Estimates from a network trained on simulations for possibly hypothetical materials.

ML-r2SCAN+rVV10 with HSE06 band edges gives L12 ThRh$_3$(100)/cubic BaSnO$_3$(110) (remark: this method failed a lab check) a hole barrier of 3.13 eV. ML-r2SCAN gives Sr$_2$Au$_3$AgGe$_4$ (P4/mmm, #123) a lowest plasma frequency of 4.16 eV. ML-r2SCAN+rVV10 gives Sr$_3$RhTi$_2$O$_6$ (C2/m, #12) a reflectance (450 nm) of 21.1 %. ML-r2SCAN predicts that FeSn$_2$Re$_3$ (C2/m, #12) has a density of 13.6 g/cm³. ML-HSE06 predicts that SrTh$_2$SiNb$_2$O$_{12}$ (C2/c, #15) has a predicted least direct gap of 5.22 eV. ML-r2SCAN predicts that LaMgPd$_2$Si$_2$ (P$\bar{3}$m1, #164) has an interband ε2 (5 eV) of 8.01. ML-r2SCAN gives HoPt (Pnma, #62) a mean sound speed of 1.85 km/s. ML-r2SCAN+U and HSE06 gives Mg$_5$NbCr$_4$P$_3$O$_{24}$ (P2$_1$/c, #14) an electronic polarisability of 37.0 Å³ per formula unit.